Machine-learning estimates, not calculations

4H-SiC [P63mc], first-neighbour pair formed by S on the C sublattice and substitutional Mg on the Si site; surrogate HSE06; binding energy for E_F pinned at mid-gap: 2.67 eV
monoclinic HfO2 [P21/c], Ta_Hf substitution next to an extra, interstitial Cu atom; ML-HSE06; pair binding energy (Ta_Hf(0) + Cu_i(-1) → Ta_Hf–Cu_i(-1)): 0.52 eV
α-Al2O3, first-neighbour pair formed by the Sc_Al substitutional defect and the N-on-O substitution; ML-predicted HSE06; binding energy of the complex formed via N_O(-1) + Sc_Al(0) → N_O–Sc_Al(-1): -0.04 eV
monoclinic ZrO2, Mo_Zr-V_Zr pair [-2]; ML-r2SCAN; migration enthalpy: 3.09 eV